ML estimates for materials that may not exist

Task: estimate the ML-r²SCAN+rVV10 result for Ca2ScPdBi4 (No. 10).
Answer: absorption of a small sphere in water (400 to 700 nm) 18.9 μm²/μm³

Task: estimate the ML-DFT-r2SCAN result for BRh2Zn8 (No. 71).
Answer: absorption of a small sphere in water (400 to 700 nm) 15.7 μm²/μm³

Task: estimate the ML-DFT-r2SCAN result for Sc3Ru2Pd (No. 123).
Answer: absorption of a small sphere in water (400 to 700 nm) 17.0 μm²/μm³

Task: estimate the ML-DFT-r2SCAN result for Ca3Al9Zn2Pd9 (C2/m).
Answer: absorption of a small sphere in water (400 to 700 nm) 29.0 μm²/μm³

Task: estimate the ML-DFT-r2SCAN result for V5Au (No. 66).
Answer: absorption of a small sphere in water (400 to 700 nm) 10.6 μm²/μm³

Task: estimate the ML-DFT-r2SCAN result for Rh4Pd2Cu2C (No. 123).
Answer: absorption of a small sphere in water (400 to 700 nm) 15.3 μm²/μm³

Task: estimate the ML-DFT-r2SCAN result for Sc3NS2 (No. 15).
Answer: absorption of a small sphere in water (400 to 700 nm) 24.2 μm²/μm³

Q: What does ML-DFT-r2SCAN give for Y6Mg23Ru (No. 225)?
A: The absorption of a small sphere in water (400 to 700 nm) is 14.8 μm²/μm³.

Q: What does ML-DFT-r2SCAN give for InBPtRh6 (No. 12)?
A: The absorption of a small sphere in water (400 to 700 nm) is 12.8 μm²/μm³.

Task: estimate the ML-DFT-r2SCAN result for ZrPd7Ge2 (No. 139).
Answer: absorption of a small sphere in water (400 to 700 nm) 11.3 μm²/μm³

Task: estimate the ML-DFT-r2SCAN result for Y2TaNb5Ag16 (P3m1).
Answer: absorption of a small sphere in water (400 to 700 nm) 19.1 μm²/μm³

Q: What does ML-DFT-r2SCAN give for MgTa3In6 (P6322)?
A: The absorption of a small sphere in water (400 to 700 nm) is 12.2 μm²/μm³.